ML-HSE06 with spin-orbit coupling where it matters, over all directions predicts that LiLaZn2Te4 (space group R3m) has a mean electron mass of 0.4 electron masses.
ML-HSE predicts that amorphous Ge31S32Se37 (remark: a learned potential made the glass) has an estimated gap without tail states of 2.6 eV.
ML-r²SCAN predicts that NiHfO3 (space group R3c) has an estimated band gap of 2.9 eV.
ML-r2SCAN+rVV10 predicts that the Tl8PtI6 (1 0 0) surface (space group #225) has a surface energy of 0.2 J/m².
ML-r2SCAN+rVV10 with HSE06 band edges gives HfB2(10-11) on top of InAs(110) (remark: this method failed a lab check) an electron barrier of -0.5 eV.
ML-HSE06+SOC gives the ZnO/In0.3125Al0.4375Ga0.25N heterojunction, (10−10) orientation, at the in-plane lattice constant of AlN (remark: this method failed a lab check) a hole barrier from the first layer into the second of 0.0 eV.
ML-HSE06+SOC gives the SiGe (87.5% Ge)/HgMgS (68.75% Hg) heterojunction, (001) orientation, at the in-plane lattice constant of Si (remark: this method failed a lab check) an electron barrier from the first layer into the second of -0.8 eV.
ML-r²SCAN gives the Cr3Si2Mo3 (0 2 1) surface (space group #63) a work function of 4.2 eV.
ML-r2SCAN and PBEsol+U predicts that SrCaMg2As2F2 (space group P4mm) has an electronic permittivity of 6.2.
ML-r2SCAN+rVV10 with HSE06 band edges gives WB2(0001) on top of GeSb2Te4(0001), fit 2 (remark: this method failed a lab check) an electron barrier of -0.1 eV.
ML-r2SCAN+U, without spin-orbit coupling, averaged at 300 K, over all directions gives NGO (NdGaO3) (space group #62) a mean hole mass of 2.7 mₑ.
ML-r²SCAN gives silver titanate (Ag2TiO3) (space group #9) a mean electron mass of 0.8 electron masses.